Values estimated by a neural network for materials that may not exist (not first-principles results)

We ran ML-r²SCAN on BaCaTl4Se4 [P2/m] and found that its high-frequency dielectric constant ε_∞ (r2SCAN) is 7.69. We ran ML-r²SCAN on Ca3ZnSi2O8 [P2_1/c] and found that its ε_∞ is 3.03. When Ca4CrRhV2O12 [P-1] is calculated with ML-HSE06, on the structure from r2SCAN+U, the ε_∞ is 7.05. When K6CaW9O32 [C2/c] is calculated with ML-r²SCAN, the high-frequency dielectric constant ε_∞ (r2SCAN) is 3.17. When CsZr2(AsO4)3 [R-3c] is calculated with ML-HSE, the ε_∞ is 2.90. When LiO2 (lithium superoxide) [I4/mmm] is calculated with ML-HSE, the ε_∞ is 2.76. We ran ML-r²SCAN on LiCaH3 [P6_3/mmc] and found that its high-frequency dielectric constant ε_∞ (r2SCAN) is 3.99. We ran ML-r²SCAN on NaGd3Ti2Sb2O14 [C2/m] and found that its ε_∞ is 4.63. When SrCaMnTiO6 [Pc] is calculated with ML-HSE, the ε_∞ is 5.79. When RbDyTe2 [R-3m] is calculated with ML-r2SCAN+rVV10 and HSE06, the ε_∞ is 5.73. We ran ML-r²SCAN on MoTeO6 [R-3] and found that its ε_∞ is 6.41. When C12H20AuF6N4Sb [P-1] is calculated with ML-HSE, the ε_∞ is 2.55. We ran ML-HSE06, on the structure from r2SCAN+U on FeNdNiTaO6 [C2/c] and found that its ε_∞ is 4.55. We ran ML-r²SCAN on Bi2TiO5 [P4/nbm] and found that its ε_∞ is 5.74. When CaPbTi2O6 [Pmn21] is calculated with ML-r²SCAN, the ε_∞ is 6.31. We ran ML-HSE on Al(N3)3 [R-3m] and found that its ε_∞ is 2.44.